ML estimates for real and hypothetical materials (not first-principles results):

the junction between ZnSe and Al0.9375Ga0.0625As0.25P0.75 on InP(001) was studied in ML-HSE06 with spin–orbit coupling (remark: this method failed a lab check), where its electron barrier from the first layer into the second equals -0.13 eV.
Within ML-HSE06 with spin–orbit coupling, the junction between Ga0.0625In0.9375As and In0.25Al0.75As0.3125P0.6875 on GaSb(001) (remark: this method failed a lab check) is found to have an electron barrier from the first layer into the second of 0.74 eV.